Within ML-r²SCAN, Cu3MgO6 (C2/m) is found to have a Tr(κL)/3 of the isotopically pure material at room temperature (BTE, r2SCAN functional) of 19.3 W m-1 K-1. Within ML-r²SCAN, Pt3Se8V2 (Pbam) is found to have a Tr(κL)/3 of the isotopically pure material at room temperature (BTE, r2SCAN functional) of 8.1 W m-1 K-1. Al12K6O23Pd3 (C2/c) (at 300 kelvin) was studied in ML-r²SCAN, where its κL (isotopically pure) equals 2.52 W m-1 K-1. BaMo2O12P2 (P2_1/c) (at 300 kelvin) was studied in ML-r²SCAN, where its κL (isotopically pure) equals 1.53 W m-1 K-1. LaNaO7Ta2 (Ima2) (at 300 kelvin) was studied in ML-r²SCAN, where its κL (isotopically pure) equals 2.29 W m-1 K-1. GeNiO6Te (P321) (temperature: 300) was studied in ML-r²SCAN, where its Tr(κL)/3 of the isotopically pure material at room temperature (BTE, r2SCAN functional) equals 13.4 W m-1 K-1. Mg2Sn6Te3S5 (Pm) (at 300 K) was studied in ML-r2SCAN+rVV10, where its κL (isotopically pure) equals 1.00 W m-1 K-1. CaFe2O4-type BaLa2O4 (at 300 kelvin) was studied in ML-r²SCAN, where its κL (isotopically pure) equals 2.05 W m-1 K-1.